Properties predicted by machine learning for possibly hypothetical materials (not calculations).

Calculations on NaNpTlH3IBr9 (space group P-1) with ML-r²SCAN+rVV10 yield a density of states effective mass of holes of 5 m0.

With ML-r²SCAN, we obtain for AgPO4 (space group C2/c) a density of states effective mass of holes of 5 m0.

With ML-r²SCAN+U, we obtain for Ra₂La₂Mn₄O₁₁ (space group P2₁2₁2₁) a density of states effective mass of holes of 5 m0.

With ML-r²SCAN+rVV10, we obtain for TlKHgCl₄ (space group P2₁/m) a density of states effective mass of holes of 3.7 m0.

With ML-r²SCAN, we obtain for Na₆SnBi₂F₁₄ (space group R-3) a density of states effective mass of holes of 10 m0.

Calculations on CaZn₃MoO₇ (space group I4/mmm) with ML-r²SCAN yield a density of states effective mass of holes of 2.9 m0.

With ML-r²SCAN+rVV10, we obtain for K2IH (space group R-3m) a density of states effective mass of holes of 10 m0.

With ML-r²SCAN, we obtain for Ba3Sn3P2O11 (space group P1) a density of states effective mass of holes of 2.2 m0.

With ML-r²SCAN+rVV10, we obtain for Cd2BrF3 (space group Pm) a density of states effective mass of holes of 4 m0.

With ML-r²SCAN+U, we obtain for YBiPd₂S₈ (space group F222) a density of states effective mass of holes of 1.8 m0.

With ML-r²SCAN+rVV10, we obtain for LaGaSe2 (space group Pmc21) a density of states effective mass of holes of 0.7 m0.

Calculations on Sr₂CoSiGeO₇ (space group P-42₁m) with ML-r²SCAN yield a density of states effective mass of holes of 15 m0.

With ML-r²SCAN+rVV10, we obtain for Sb₃H₁₀MgI (space group P2₁/m) a density of states effective mass of holes of 2.5 m0.

With ML-r²SCAN+rVV10, we obtain for Cs₆SrBr₈ (space group R-3) a density of states effective mass of holes of 14 m0.

Calculations on AgPS₃ (space group Pnma) with ML-r²SCAN+rVV10 yield a density of states effective mass of holes of 3.4 m0.

With ML-r²SCAN, we obtain for YAlHfO₅ (space group Pbam) a density of states effective mass of holes of 5 m0.